Surrogate-model predictions

According to ML-HSE06 hybrid DFT, As on Si's site next to interstitial Cu in diamond cubic Si (Fd-3m) has a pairing energy (energy cost of separating the pair) for (As_Si-Cu_i)^{••} formed from As_Si^{•} + Cu_i^{•} of -0.42 eV.

According to ML-estimated HSE06 hybrid DFT, Hf on Al's site next to interstitial Li in wurtzite AlN (P63mc) (remark: shallow levels aren't counted) has an ε(-1/0) − Ev of 5.23 eV.

According to ML-estimated HSE06 hybrid DFT, a complex of a Se dopant on an O site and F at an interstitial site in baddeleyite-type HfO2 (remark: shallow levels aren't counted) has an ε(-1/+1) − Ev of 2.48 eV.

At the surrogate HSE06 hybrid DFT level, a complex of a Si-on-C antisite defect and a Zr dopant on a C site in 4H-SiC shows a pairing energy (energy cost of separating the pair) for neutral defects of 0.06 eV.

At the ML-HSE06 hybrid DFT level, a complex of a Fe dopant on a Ga site and Na at an interstitial site in GaN shows a pairing energy (energy cost of separating the pair) for (Fe_Ga-Na_i)^{×} formed from Fe_Ga′ + Na_i^{•} of 0.79 eV.

According to ML-estimated HSE06 hybrid DFT, a complex of an As-on-B antisite defect and a Ba dopant on a B site in zincblende BAs (remark: shallow levels aren't counted) has an ε(-1/0) − Ev of 1.57 eV.

According to surrogate HSE06 hybrid DFT, a complex of an Al dopant on a Si site and C at an interstitial site in quartz (SiO2) (P3_221) has a pairing energy (energy cost of separating the pair) for (Al_Si-C_i)^{×} formed from Al_Si′ + C_i^{•} of 1.53 eV.

According to ML-predicted HSE06 hybrid DFT, a complex of a Mg dopant on a Zn site and N at an interstitial site in zincblende ZnS (F-43m) has a pairing energy (energy cost of separating the pair) for (Mg_Zn-N_i)^{••} formed from Mg_Zn^{×} + N_i^{••} of 0.27 eV.

At the surrogate HSE06 hybrid DFT level, B on N's site next to Ti on B's site in h-BN (P63/mmc) (remark: shallow levels aren't counted) shows an ε(+1/+3) − Ev of 0.25 eV.

At the ML-HSE06 hybrid DFT level, a complex of a Zn dopant on a Mo site and Cu at an interstitial site in 2H-MoS2 (P6_3/mmc) shows a pairing energy (energy cost of separating the pair) for (Zn_Mo-Cu_i)^{×} formed from Zn_Mo′ + Cu_i^{•} of 0.93 eV.

According to ML-predicted HSE06 hybrid DFT, a complex of a Te dopant on an O site and a Zr dopant on a Sn site in romarchite (SnO) has a pairing energy (energy cost of separating the pair) for (Te_O-Zr_Sn)^{•} formed from Te_O^{×} + Zr_Sn^{×} + h⁺ of 0.24 eV.

According to surrogate HSE06 hybrid DFT, a complex of a Mg dopant on a Hf site and a native O interstitial in HfZrO4 (Pc) (an ordered alloy) (remark: shallow levels aren't counted) has an ε(0/+1) − Ev of 0.84 eV.

At the estimated HSE06 hybrid DFT level, Ga on Si's site next to a vacancy of Zr in ZrSiO4 (I41/amd) shows a pairing energy (energy cost of separating the pair) for neutral defects of 1.25 eV.

At the ML-HSE06 hybrid DFT level, Si on Al's site next to Si on Al's site in alpha-Al2O3 (R-3c) (remark: shallow levels aren't counted) shows an ε(-2/0) − Ev of 6.9 eV.

According to estimated HSE06 hybrid DFT, a complex of a substitutional Na atom and a substitutional S atom in Ge (remark: shallow levels aren't counted) has an ε(-1/0) − Ev of 0.33 eV.

At the surrogate HSE06 hybrid DFT level, migration of the H interstitial in Ga2O3 (C2/m) (β-phase, q=-1) shows a migration barrier of 0.95 eV.